# Properties predicted by machine learning

ML-r²SCAN+rVV10 run on two-layer Ba(OH)2(H2O) slab (remark: this method failed a lab check) finished: separation work = 0.578 J m⁻²
ML-r²SCAN+rVV10 run on two-layer CoOCl slab (remark: this method failed a lab check) finished: separation work = 0.244 J m⁻²
ML-r²SCAN+rVV10 run on two-layer Th2PTe2 slab (remark: this method failed a lab check) finished: separation work = 0.273 J m⁻²
ML-r²SCAN+rVV10 run on two-layer VTe2Br2 slab (remark: this method failed a lab check) finished: separation work = 0.240 J m⁻²